Learned estimates of DFT results for materials that may not exist (not first-principles results)

With ML-r²SCAN+rVV10 with HSE06 band edges, we obtain for Fm-3m Al (110)/Im-3 CoSb3 (110) (remark: this method failed a lab check) an electron Schottky barrier of 0.6 eV.
Calculations on the (110) surface plane of cadmium sulfide (F-43m, #216) with ML-DFT-r2SCAN yield an IP of 6.2 eV.
Calculations on the (010) surface plane of C12H22BN (P2_1, #4) with ML-r²SCAN+rVV10 yield an IP of 5.1 eV.
Calculations on ZrSe2 monolayer in contact with PtTe with ML-r²SCAN+rVV10 with HSE06 band edges (remark: this method failed a lab check) yield an electron Schottky barrier of 0.2 eV.
Calculations on the (10-10) surface plane of gallium indium germanide Ga3InGe2 (P6/mmm, #191) with ML-DFT-r2SCAN yield a surface energy of 0.5 J/m2.
With ML-DFT-HSE06, we obtain for F on Se's site in RbTeSe3 (P21/c) (remark: further charges may be stable) a (-/0) CTL above the VBM of 0.4 eV.
Calculations on CsLaHN7 (I4cm, #108) with ML-DFT-r2SCAN yield a static relative permittivity of 9.
With ML-r²SCAN with HSE06 band edges, we obtain for the point defect Va_{F} in calcium tin fluoride CaSnF6 (R-3m, #166) (remark: further charges may be stable) a (0/+) CTL above the VBM of 5.1 eV.